Estimated by a model fitted to DFT

estimated HSE06 gives a nearest-neighbor pair of a potassium atom at an interstitial site and titanium in place of one lanthanum atom in rhombohedral LaAlO3 (R-3c) a binding energy with pair and constituents neutral of 1.43 eV.
ML-predicted HSE06 predicts that a complex of a Ca atom occupying a Si site and Se at a Si site in SiGe, ordered as zinc blende (the real alloy is random) has a charge-neutral pair binding energy of 1.63 eV.
ML-HSE06 gives an extra, interstitial Cu atom next to a N_i interstitial in cubic Y2O3 (Ia-3) a binding energy with the Fermi level at mid-gap of 0.87 eV.
surrogate HSE06 predicts that S migration by the interstitial mechanism in CdTe (F-43m) (zinc-blende, charge -2) has a rate-limiting migration barrier of 1.06 eV.
surrogate HSE06 gives a complex of a S atom occupying an O site and a H atom at an interstitial site in bixbyite In2O3 a binding energy (positive if they attract) (Fermi level at the conduction band's bottom) of 0.15 eV.
surrogate HSE06 gives N on O's site next to Sc on Si's site in zircon (ZrSiO4) (remark: shallow levels aren't counted) a ε(+3/+1) above the valence band maximum of 1.52 eV.
surrogate HSE06 gives Bi on C's site next to Te on C's site in 3C-SiC an energy gain upon Bi_C(0) + Te_C(+2) + e⁻ → Bi_C–Te_C(+1) of 0.01 eV.
ML-estimated HSE06 predicts that Sn on O's site next to Ta on Sn's site in cassiterite (SnO2) (remark: shallow levels aren't counted) has a +2/+1 level relative to the VBM of 1.69 eV.
ML-HSE06 predicts that Ga substituting for P next to a vacancy left by a missing P atom in cubic InP (F-43m) has a neutral binding energy of 1.21 eV.
estimated HSE06 gives the Si_Ge-C_i complex in rutile GeO2 (P42/mnm) (remark: shallow levels aren't counted) an energy of the +1/0 transition below the conduction band bottom of 0.77 eV.
ML-estimated HSE06 predicts that the H_i defect immediately neighbouring Se occupying one As site in zinc-blende AlAs (F-43m) (remark: shallow levels aren't counted) has an energy of the +2/0 transition above the valence band top of 0.45 eV.
estimated HSE06 predicts that a Cr_C substitution paired with Ge replacing a C atom in cubic diamond (C) has a binding energy when E_F lies at the valence band's top of -0.55 eV.
surrogate HSE06 gives the Cu_Ga-Zr_Ga pair in zinc-blende GaAs (F-43m) a binding energy (positive if they attract) (Cu_Ga(-1) + Zr_Ga(+1) → Cu_Ga–Zr_Ga(0)) of 0.38 eV.
estimated HSE06 predicts that In replacing an Al atom beside a Fe atom occupying an Al site in sapphire (Al2O3) has a pair binding energy (Fe_Al(+1) + In_Al(0) → Fe_Al–In_Al(+1)) of 0.15 eV.
ML-HSE06 predicts that the Lu-on-Hf substitution directly beside W at a site normally held by Hf in HfO2 (Pca21) has a binding energy at E_F = mid-gap of 0.42 eV.
ML-predicted HSE06 gives a complex of Hf on the Ga site and Re replacing a Ga atom in InGaZnO4 (P2/m) (an ordered alloy) (remark: shallow levels aren't counted) a charge transition level (+4/+3) below the conduction band minimum of 1.51 eV.
ML-predicted HSE06 predicts that the F_O-Cl_i complex in monoclinic ZrO2 (P21/c) has an energy released by the reaction F_O(+1) + Cl_i(+1) → F_O–Cl_i(+2) of -0.02 eV.
surrogate HSE06 predicts that a single F atom replacing S immediately neighbouring Re substituting for Mo in 2H-MoS2 (P63/mmc) has an equilibrium binding energy at mid-gap of 0.11 eV.
ML-estimated HSE06 predicts that a complex of Mg at a site normally held by Ti and Fe substituting for Ti at nearest-neighbour separation in anatase (TiO2) (remark: shallow levels aren't counted) has a CBM-referenced depth of ε(+1/0) of 2.61 eV.
ML-predicted HSE06 predicts that the Ge_Ga-Y_Ga pair in β-Ga2O3 has an energy released by the reaction Ge_Ga(+1) + Y_Ga(0) → Ge_Ga–Y_Ga(+1) of 0.05 eV.
estimated HSE06 gives a H atom at an interstitial site beside substitutional Re on the Al sublattice in wurtzite AlN (remark: shallow levels aren't counted) a ε(+1/0) referenced to the valence band edge of 2.98 eV.
estimated HSE06 gives F on O's site next to interstitial O in quartz (SiO2) (P3221) an energy gain upon F_O(+1) + O_i(-2) → F_O–O_i(-1) of 5.5 eV.
surrogate HSE06 gives a single Sr atom replacing Zn adjacent to one F atom in place of a host O atom in wurtzite ZnO (P63mc) a binding energy with the Fermi level at the conduction band's bottom of 0.28 eV.
surrogate HSE06 predicts that interstitially diffusing Hf with charge +4 in CaF2 (fluorite-type) has a migration enthalpy of 2.52 eV.
ML-estimated HSE06 gives a single P atom replacing La as a nearest neighbour of the P_La substitutional defect in A-type La2O3 a binding energy of the -6 complex of 0.1 eV.
ML-estimated HSE06 gives aluminum substituting for hafnium next to substitutional calcium on the zirconium sublattice in HfZrO4 (Pc) (an ordered alloy) (remark: shallow levels aren't counted) a transition level above valence band (-1/-3) of 1.74 eV.
ML-HSE06 gives the nearest-neighbour configuration of Te substituting for P and substitutional Sn on the Ga site in zinc-blende GaP (remark: shallow levels aren't counted) a +2/0 thermodynamic level below the CBM of 0.18 eV.
ML-estimated HSE06 gives the first-neighbour pair formed by one Ta atom in place of a host B atom and the Y_B substitutional defect in hexagonal BN a E_B (neutral) of 0.97 eV.
surrogate r2SCAN predicts that migration of interstitial Ta in WSe2 (P63/mmc) (bulk 2H, charge +2) has a diffusion barrier of 1.74 eV.
surrogate HSE06 predicts that the nearest-neighbour configuration of Zr occupying one Ga site and an interstitial Cr atom in wurtzite GaN (remark: shallow levels aren't counted) has a +2/+1 ionization level above the VBM of 2.09 eV.
ML-predicted HSE06 predicts that the Na_Zn substitutional defect paired with the In-on-Zn substitution at nearest-neighbour distance in ZnTe (F-43m) has a binding energy (attraction positive) for In_Zn(+1) + Na_Zn(-1) → In_Zn–Na_Zn(0) of 0.33 eV.
estimated r2SCAN predicts that the interstitial As atom carrying total charge +3 in ZnS (zinc-blende) has a migration enthalpy of 1.16 eV.